Learned estimates of DFT results for possibly hypothetical materials (not calculations):

We ran ML-r2SCAN+rVV10 with HSE06 band edges on a vacant sulfur site (VS) in Cd4O2STe (I-42m) (under the most favorable growth conditions for the defect) (remark: further charges may be stable) and found that its energy of defect formation with the Fermi level at the gap centre is -0.19 eV.
When interstitial O in BaZr2O5 (Pnma) (in the growth that favours it most) is calculated with ML-r2SCAN with HSE06 band edges (remark: further charges may be stable), the energy of defect formation with the Fermi level at the gap centre is 1.26 eV.
We ran an ML model of the study of a defect (r2SCAN, against HSE06's band edges) on a tin interstitial (Sn_i) in ordered Ge0.25Si0.75 (P-4m2) (remark: further charges may be stable) and found that its formation energy of the defect with the Fermi level at mid-gap, under growth conditions that favour it is 4.07 eV.
We ran ML-r2SCAN with HSE06 band edges on a native oxygen interstitial (O_i) in CdO6P2 (C2/c) (under the most favorable growth conditions for the defect) (remark: further charges may be stable) and found that its energy of defect formation with the Fermi level at the gap centre is 2.85 eV.
We ran an ML model of the study of a defect (r2SCAN, against HSE06's band edges, with one trapped carrier's self-interaction removed) on antimony at the oxygen position (SbO) in Be3O4Zn (Pmn2_1) (remark: further charges may be stable) and found that its formation energy of the defect with the Fermi level at mid-gap, under growth conditions that favour it is 7.23 eV.
When magnesium at the vanadium position (Mg_V) in O9S2TlV (P2_12_12_1) (under the most favorable growth conditions for the defect) is calculated with ML-r2SCAN with HSE06 band edges (remark: further charges may be stable), the energy of defect formation with the Fermi level at the gap centre is 3.48 eV.
When nitrogen at the selenium position (NSe) in PtSeSn (Pca2_1) (under the most favorable growth conditions for the defect) is calculated with ML-r2SCAN with HSE06 band edges (remark: further charges may be stable), the energy of defect formation with the Fermi level at the gap centre is 4.27 eV.
When germanium at the gallium position (GeGa) in Ga2MgN4Si (I-42m) (under the most favorable growth conditions for the defect) is calculated with ML-r2SCAN with HSE06 band edges (remark: further charges may be stable), the energy of defect formation with the Fermi level at the gap centre is 0.19 eV.
We ran ML-r2SCAN+rVV10 with HSE06 band edges on arsenic at the selenium position (AsSe) in BeMgSe2 (I-42d) (under the most favorable growth conditions for the defect) (remark: further charges may be stable) and found that its energy of defect formation with the Fermi level at the gap centre is 0.98 eV.
We ran an ML model of the study of a defect (r2SCAN+rVV10, against HSE06's band edges) on a potassium interstitial (K_i) in ordered GeTe0.5Se0.5 (Pm) (remark: further charges may be stable) and found that its formation energy of the defect with the Fermi level at mid-gap, under growth conditions that favour it is 3.20 eV.
When a nitrogen interstitial (N_i) in B2Hf2O7 (Pnma) is calculated with an ML model of the study of a defect (r2SCAN, against HSE06's band edges, with one trapped carrier's self-interaction removed) (remark: further charges may be stable), the formation energy of the defect with the Fermi level at mid-gap, under growth conditions that favour it is 5.55 eV.
When a hydrogen interstitial (H_i) in Al2CdO4 (Pnma) is calculated with an ML model of the study of a defect (r2SCAN, against HSE06's band edges) (remark: further charges may be stable), the formation energy of the defect with the Fermi level at mid-gap, under growth conditions that favour it is 0.97 eV.